ML-r2SCAN+rVV10 predicts that P63/mmc LiNbO2(0001) on P63/mmc YCuO2(10-10) (remark: this method failed a lab check) has an ideal work of separation of 0.73 J m⁻².

ML-r2SCAN+rVV10 gives hexagonal chromium aluminum carbide (0001) on top of hexagonal tungsten carbide (101̄1) (remark: this method failed a lab check) an ideal work of separation of 5.38 J m⁻².

ML-r2SCAN+rVV10 predicts that orthorhombic SRO(100) on top of cubic potassium zinc fluoride (100), lattice match 2 (remark: this method failed a lab check) has an ideal work of separation of 1.62 J m⁻².

ML-r2SCAN+rVV10 gives hexagonal ruthenium(0001) on top of oP₁₀-CrB₄(001) (remark: this method failed a lab check) an ideal work of separation of 5.27 J m⁻².

ML-r2SCAN+rVV10 predicts that P-1 Ca2V2O7(101) on R3m MoS2(0001) (remark: this method failed a lab check) has an ideal work of separation of 0.29 J m⁻².

ML-r2SCAN+rVV10 predicts that hexagonal zinc sulfide (0001)A [4H polytype] on top of α-SrTa₂O₆(101) (remark: this method failed a lab check) has an ideal work of separation of 0.80 J m⁻².

ML-r2SCAN+rVV10 predicts that hexagonal beryllium(0001) on top of monoclinic Y₂MoO₆(110) (remark: this method failed a lab check) has an ideal work of separation of 1.25 J m⁻².

ML-r2SCAN+rVV10 predicts that orthorhombic titanium monosilicide (001) on top of orthorhombic Y₄C₅(010) (remark: this method failed a lab check) has an ideal work of separation of 2.46 J m⁻².

ML-r2SCAN+rVV10 predicts that P2/c InNbO4(010) on Fm-3m HfO2(111) (remark: this method failed a lab check) has an ideal work of separation of 1.67 J m⁻².

ML-r2SCAN+rVV10 gives cubic sodium chloride (100) on top of spinel zinc chromite (110) (remark: this method failed a lab check) an ideal work of separation of 0.64 J m⁻².

ML-r2SCAN+rVV10 predicts that P63/mmc C(0001) on P63/mmc MgMoN2(10-10) (remark: this method failed a lab check) has an ideal work of separation of 0.50 J m⁻².

ML-r2SCAN+rVV10 gives hafnium oxide (001) (Pbca) on top of cubic lutetium oxide (110) (remark: this method failed a lab check) an ideal work of separation of 2.35 J m⁻².

ML-r2SCAN+rVV10 gives tetragonal Sr₄As₂O(001) on top of cubic rubidium hydride (100) (remark: this method failed a lab check) an ideal work of separation of 0.43 J m⁻².

ML-r2SCAN+rVV10 gives Fm-3m Au(111) on P-62m SrP(10-10) (remark: this method failed a lab check) an ideal work of separation of 1.78 J m⁻².

ML-r2SCAN+rVV10 gives rock-salt potassium fluoride (100) on top of B2 ErMg(110) (remark: this method failed a lab check) an ideal work of separation of 0.71 J m⁻².

ML-r2SCAN+rVV10 gives cubic Ca₃BiN(110) on top of trigonal strontium metaantimonate (101̄1) (remark: this method failed a lab check) an ideal work of separation of 1.74 J m⁻².

ML-r2SCAN+rVV10 gives hexagonal magnesium(0001) on top of trigonal barium antimonate (112̄0) (remark: this method failed a lab check) an ideal work of separation of 3.12 J m⁻².

ML-r2SCAN+rVV10 gives hexagonal cobalt(0001) on top of rock-salt potassium hydride (100) (remark: this method failed a lab check) an ideal work of separation of 0.86 J m⁻².

ML-r2SCAN+rVV10 predicts that rock-salt potassium hydride (110) on top of hexagonal InGaO₃(112̄0) (remark: this method failed a lab check) has an ideal work of separation of 1.48 J m⁻².

ML-r2SCAN+rVV10 gives rhombohedral RbSmO₂(101̄4) on top of cubic lanthanum monosulfide (100) (remark: this method failed a lab check) an ideal work of separation of 0.80 J m⁻².

ML-r2SCAN+rVV10 gives α-Ga(001) on top of trigonal lanthanum oxyselenide (011̄1) (remark: this method failed a lab check) an ideal work of separation of 0.77 J m⁻².

ML-r2SCAN+rVV10 gives tetragonal germanium dioxide (101) on top of tetragonal ditungsten boride (211) (remark: this method failed a lab check) an ideal work of separation of 3.04 J m⁻².

ML-r2SCAN+rVV10 predicts that fcc lead(111) on top of antiperovskite Na₃OCl(100), lattice match 4 (remark: this method failed a lab check) has an ideal work of separation of 0.76 J m⁻².

ML-r2SCAN+rVV10 predicts that tetragonal iron platinum (001) on top of hexagonal molybdenum disulfide (0001) (remark: this method failed a lab check) has an ideal work of separation of 1.54 J m⁻².

ML-r2SCAN+rVV10 predicts that hexagonal Ta₂AlC(0001) on top of bcc chromium(110), lattice match 2 (remark: this method failed a lab check) has an ideal work of separation of 5.45 J m⁻².

ML-r2SCAN+rVV10 gives P63/mmc K3P(10-10) on Cmce Bi2TeO6(010), fit 2 (remark: this method failed a lab check) an ideal work of separation of 1.27 J m⁻².

ML-r2SCAN+rVV10 gives bcc niobium(110) on top of hexagonal tungsten disulfide (0001) (remark: this method failed a lab check) an ideal work of separation of 1.57 J m⁻².

ML-r2SCAN+rVV10 gives hexagonal molybdenum disulfide (0001) on top of hexagonal lithium phosphide (0001) (remark: this method failed a lab check) an ideal work of separation of 0.48 J m⁻².

ML-r2SCAN+rVV10 gives Fm-3m Al(110) on P-3m1 CaMg2N2(0001), fit 2 (remark: this method failed a lab check) an ideal work of separation of 1.18 J m⁻².

ML-r2SCAN+rVV10 predicts that cubic ruthenium aluminide (111) on top of monoclinic ditellurium pentoxide (100) (remark: this method failed a lab check) has an ideal work of separation of 2.79 J m⁻².

ML-r2SCAN+rVV10 predicts that cubic potassium chloride (100) on top of L21 Co₂MnAl(111) (remark: this method failed a lab check) has an ideal work of separation of 0.68 J m⁻².

ML-r2SCAN+rVV10 gives hexagonal InGaO₃(101̄2) on top of hexagonal molybdenum ditelluride (0001) (remark: this method failed a lab check) an ideal work of separation of 0.39 J m⁻².